ML estimates for known or invented materials:

Ag3Sn2Ge3As6 (I-43m, No. 217), temperature: 300
functional: ML-r²SCAN+rVV10
lattice contribution to the thermal conductivity at 300 K (directional average, single isotope per element, r2SCAN + BTE): 0.77 W/m-K

Cs2PbGe (C2, No. 5), temperature: 300
functional: ML-r²SCAN+rVV10
lattice contribution to the thermal conductivity at 300 K (directional average, single isotope per element, r2SCAN + BTE): 0.240 W/m-K

NaAlTe2 (I-42d), at 300 K
functional: ML-r²SCAN+rVV10
κL (isotopically pure): 0.89 W/m-K

Al4Fe6O15 (I-43m, No. 217), temperature: 300
functional: ML-DFT-r2SCAN
lattice contribution to the thermal conductivity at 300 K (directional average, single isotope per element, r2SCAN + BTE): 10.3 W/m-K